The numbers that follow are not calculations or measurements: all are machine-learned estimates of what the specified method would give. Some random noise has been added.

The surrogate DFT-r2SCAN energy of segregation (dopant at the optimal interface site minus dopant in the semiconductor) for Te at a site normally held by Si at the buried interface of LaB$_{6}$-covered Si (111) (remark: an idealized interface) is about -1.86 eV.
Applied to an extra Nb atom between lattice sites at the interface that Ge (001) forms with Mo$_{2}$N (relaxed from COD 1541975) (remark: an idealized interface), surrogate DFT-r2SCAN gives the interface segregation energy (lowest-energy interface site minus semiconductor bulk site) as -2.9 eV.
For the interfacial segregation energy of one Se atom in place of a host Si atom where NbSi$_{2}$ (CrSi2 type) meets SiGe (001) (remark: an idealized interface), surrogate DFT-r2SCAN yields about -2.18 eV.
The surrogate DFT-r2SCAN prediction for the bulk-to-interface segregation energy of the Ti_i defect in the interfacial region of MoSi$_{2}$/Ge (111) (remark: an idealized interface) is -2.71 eV.
The surrogate DFT-r2SCAN segregation energy (best interface site versus semiconductor bulk, negative values favour pile-up) for a single Zr interstitial at an interface site in the RuO$_{2}$ (rutile type)/Si (110) stack (remark: an idealized interface) is -3.8 eV.
If you need the best-site segregation energy (interface minus semiconductor interior) for substitutional Be at the junction of a-Hf$_{0.7}$Al$_{0.3}$O$_{1.59}$N$_{0.18}$ and SiGe (001) (remark: an idealized interface; a learned potential made the glass), surrogate DFT-r2SCAN gives about -0.8 eV.
